Estimates for ideal, clean interfaces

ML-predicted r2SCAN+rVV10 predicts that Ca(111) on N-ended Ta2N(0001) (ε-Fe2N structure) (remark: this method has passed no lab check, and failed one on pairs that react) has a reversible work per unit area to separate the interface into two free surfaces of 2.62 J/m2.
ML-predicted r2SCAN+rVV10 predicts that MgGeN2(120) (Pna2_1) on CaWO4(101) (I4_1/a) has a work per unit area to separate the interface into two free surfaces of 1.24 J/m2.
ML-predicted r2SCAN+rVV10 gives Pm-3m PdCu3(111) on I-42m V3S(110) a work per unit area to separate the interface into two free surfaces of 3.1 J/m2.
ML-predicted r2SCAN+rVV10 gives HfS2(0001) (P-3m1) on NbRuSb(110) (F-43m) a work per unit area to separate the interface into two free surfaces of 1.03 J/m2.
ML-predicted r2SCAN+rVV10 predicts that CaS(100) (Fm-3m) on InGaO3(0001) (P6_3/mmc) has a work per unit area to separate the interface into two free surfaces of 0.76 J/m2.
ML-predicted r2SCAN+rVV10 gives TiSe(10-10) (P6_3/mmc) on ZnSb2O6(100) (P4_2/mnm) (remark: this method failed a lab check: work of separation) a work per unit area to separate the interface into two free surfaces of 2.45 J/m2.
ML-predicted r2SCAN+rVV10 predicts that F-43m NiMnSb(100) on P-4m2 InGaAs2(100) [zincblende (110)] (remark: this method failed a lab check: work of separation) has a work per unit area to separate the interface into two free surfaces of 1.87 J/m2.
ML-predicted r2SCAN+rVV10 gives P-3m1 Sc2C(0001) on Fm-3m Rb2O(111) (remark: this method failed a lab check: work of separation) a work per unit area to separate the interface into two free surfaces of 0.5 J/m2.
ML-predicted r2SCAN+rVV10 predicts that Ba5Nb4O15(0001) (P-3m1) on FeSe2(001) (Pnnm) has a work per unit area to separate the interface into two free surfaces of 0.53 J/m2.
ML-predicted r2SCAN+rVV10 predicts that BaSnO3(100) (Pm-3m) on Ca4Bi2O(001) (I4/mmm) has a work per unit area to separate the interface into two free surfaces of 1.72 J/m2.
ML-predicted r2SCAN+rVV10 predicts that Ru4Si3(001) (Pnma) on BaO2(001) (I4/mmm) (remark: this method failed a lab check: work of separation) has a work per unit area to separate the interface into two free surfaces of 1.71 J/m2.
ML-predicted r2SCAN+rVV10 predicts that YB2(11-20) (P6/mmm) on ScGe2(010) (Cmcm) has a work per unit area to separate the interface into two free surfaces of 2.76 J/m2.
ML-predicted r2SCAN+rVV10 gives ZrB2(0001) (P6/mmm) on MoO3(100) (Pnma) (remark: this method failed a lab check: work of separation) a work per unit area to separate the interface into two free surfaces of 4.41 J/m2.
ML-predicted r2SCAN+rVV10 gives Nb(110)/TaSi2(11−21) (remark: this method has passed no lab check, and failed one on pairs that react) a reversible work per unit area to separate the interface into two free surfaces of 4.17 J/m2.
ML-predicted r2SCAN+rVV10 gives Fe3C(010) (Pnma) on CuGaSe2(101) (I-42d) (remark: this method failed a lab check: work of separation) a work per unit area to separate the interface into two free surfaces of 2.22 J/m2.
ML-predicted r2SCAN+rVV10 predicts that SrNbO3(010) (Pnma) on YSi2(001) (I4_1/amd) has a work per unit area to separate the interface into two free surfaces of 2.28 J/m2.
ML-predicted r2SCAN+rVV10 gives FeNi(101) (P4/mmm) on InAs(111)A (F-43m) (remark: this method failed a lab check: work of separation) a work per unit area to separate the interface into two free surfaces of 2 J/m2.
ML-predicted r2SCAN+rVV10 predicts that Fm-3m TiN(100) on R-3m RbErS2(10-14) (remark: this method failed a lab check: work of separation) has a work per unit area to separate the interface into two free surfaces of 0.74 J/m2.
ML-predicted r2SCAN+rVV10 predicts that Co(10-10) (P6_3/mmc) on KZnF3(110) (Pm-3m) (remark: this method failed a lab check: work of separation) has a work per unit area to separate the interface into two free surfaces of 0.89 J/m2.
ML-predicted r2SCAN+rVV10 gives Sr(111) on ThO2(111) (fluorite structure) (remark: this method failed a lab check: a work of adhesion's change between two substrates) a reversible work per unit area to separate the interface into two free surfaces of 0.6 J/m2.
ML-predicted r2SCAN+rVV10 gives NbTe4(100) (P4/mcc) on Ag2GeS3(110) (Cmc2_1) (remark: this method failed a lab check: work of separation) a work per unit area to separate the interface into two free surfaces of 0.45 J/m2.
ML-predicted r2SCAN+rVV10 gives Hf2S(10-12) (P6_3/mmc) on ZrRu(100) (Pm-3m) a work per unit area to separate the interface into two free surfaces of 5.04 J/m2.
ML-predicted r2SCAN+rVV10 predicts that P63/mmc Tc(10-10) on Pnnm PtGe2(110) has a work per unit area to separate the interface into two free surfaces of 3.1 J/m2.
ML-predicted r2SCAN+rVV10 gives Ir3Ge7(110) (Im-3m) on TbMg(110) (Pm-3m) a work per unit area to separate the interface into two free surfaces of 2.61 J/m2.
ML-predicted r2SCAN+rVV10 predicts that Ag3Sn(001) (Pmmn) on V5Si3(100) (I4/mcm) has a work per unit area to separate the interface into two free surfaces of 2.71 J/m2.
ML-predicted r2SCAN+rVV10 gives Cmcm ZrSi(010) on I4/mmm NbGa3(112) a work per unit area to separate the interface into two free surfaces of 3.13 J/m2.
ML-predicted r2SCAN+rVV10 predicts that P6222 TaGe2(0001) on P63/mmc La(0001) has a work per unit area to separate the interface into two free surfaces of 2.78 J/m2.
ML-predicted r2SCAN+rVV10 predicts that MgSiN2(100) (Pna2_1) on BaAgSb(10-12) (P6_3/mmc) has a work per unit area to separate the interface into two free surfaces of 1.39 J/m2.
ML-predicted r2SCAN+rVV10 gives Mo(110)/V-terminated V3Si(111) (remark: this method has passed no lab check, and failed one on pairs that react) a reversible work per unit area to separate the interface into two free surfaces of 4.84 J/m2.
ML-predicted r2SCAN+rVV10 predicts that PdCoO2(01-15) (R-3m) on ThNi2(10-10) (P6/mmm) has a work per unit area to separate the interface into two free surfaces of 3.72 J/m2.
ML-predicted r2SCAN+rVV10 predicts that HfIr3(111) (Pm-3m) on NiBr2(0001) (R-3m) (remark: this method failed a lab check: work of separation) has a work per unit area to separate the interface into two free surfaces of 0.62 J/m2.
ML-predicted r2SCAN+rVV10 predicts that RhSi(100) (P2_13) on TaGe2(10-10) (P6_222) has a work per unit area to separate the interface into two free surfaces of 2.7 J/m2.